Estimates for ideal, clean interfaces

cubic RuSi (100) on top of rhombohedral AgScO₂ (011̄2)
functional: estimated r²SCAN+rVV10
work of interfacial separation: 1.7 J m-2

tetragonal ZrS (001) on top of cubic Fe (110)
functional: estimated r²SCAN+rVV10
work of interfacial separation: 2 J m-2

orthorhombic CsS (011) on top of cubic ZnS (110)
functional: estimated r²SCAN+rVV10
work of interfacial separation: 0.2 J m-2

tetragonal ZrS (001) on top of tetragonal ZrAl₃ (001)
functional: estimated r²SCAN+rVV10
work of interfacial separation: 1 J m-2

P21/m ZrS3(001) on R-3m KNdS2(10-14)
functional: estimated r²SCAN+rVV10
work of interfacial separation: 0.3 J m-2

tetragonal Hf₂Ge (101) on top of hexagonal CrSi₂ (101̄0)
functional: estimated r²SCAN+rVV10
remark: this method failed a lab check: work of separation
work of interfacial separation: 4.3 J m-2

cubic Ca (111) on top of cubic HfC (100)
functional: estimated r²SCAN+rVV10
work of interfacial separation: 1.7 J m-2

P63/mcm Y5Ge3(10-10) on R-3m PtCoO2(01-12)
functional: estimated r²SCAN+rVV10
work of interfacial separation: 3.4 J m-2